Output of a DFT surrogate (not calculations):

the Tl(0001)/HfSiO4(100) interface was studied in ML-r²SCAN+rVV10 (remark: this method failed a lab check), where its contact angle (CA) equals 87 degrees.

Within ML-r²SCAN+rVV10, the Ru(0001)/W2C(101) interface (remark: this method failed a lab check) is found to have a contact angle (CA) of 64 degrees.

the Os(0001)/Ni2B(101) interface was studied in ML-r²SCAN+rVV10 (remark: this method failed a lab check), where its contact angle (CA) equals 70 degrees.

the Mo(110)/C54-structured TiSi2(001) interface was studied in ML-r²SCAN+rVV10 (remark: this method failed a lab check), where its contact angle (CA) equals 66 degrees.

the Pt(111)/Mo-terminated Mo2B(001) interface was studied in ML-r²SCAN+rVV10 (remark: this method failed a lab check), where its contact angle (CA) equals 0 degrees.

Within ML-r²SCAN+rVV10, the AgMg(110)/Co-terminated CoSi(111) interface (remark: this method failed a lab check) is found to have a contact angle (CA) of 0 degrees.

the Rh(111)/CeO2(111) interface was studied in ML-r²SCAN+rVV10 (remark: this method failed a lab check), where its contact angle (CA) equals 110 degrees.

Within ML-r²SCAN+rVV10, the Tl(0001)/baddeleyite-structured HfO2(111) interface (remark: this method failed a lab check) is found to have a contact angle (CA) of 89 degrees.

Within ML-r²SCAN+rVV10, Ta(110) on WB(112) (α-MoB structure) (remark: this method failed a lab check) is found to have a contact angle (CA) of 37 degrees.

Within ML-r²SCAN+rVV10, the Ag(111)/YPO4(100) interface (remark: this method failed a lab check) is found to have a contact angle (CA) of 120 degrees.

the Pt3Sn(111)/LaScO3(100) interface was studied in ML-r²SCAN+rVV10 (remark: this method failed a lab check), where its contact angle (CA) equals 105 degrees.

Within ML-r²SCAN+rVV10, the Na(110)/Ni2Si(100) interface (remark: this method failed a lab check) is found to have a contact angle (CA) of 0 degrees.

Within ML-r²SCAN+rVV10, the Sb(0001)/Hf-terminated SrHfO3(010) interface (remark: this method failed a lab check) is found to have a contact angle (CA) of 57 degrees.

the CuAu(101)/Sc-terminated ScB2(11−21) interface was studied in ML-r²SCAN+rVV10 (remark: this method failed a lab check), where its contact angle (CA) equals 29 degrees.

Within ML-r²SCAN+rVV10, Ir(111) on Si2N2O(110) (sinoite structure) (remark: this method failed a lab check) is found to have a contact angle (CA) of 109 degrees.

the Y(0001)/CdF2(111) interface was studied in ML-r²SCAN+rVV10 (remark: this method failed a lab check), where its contact angle (CA) equals 23 degrees.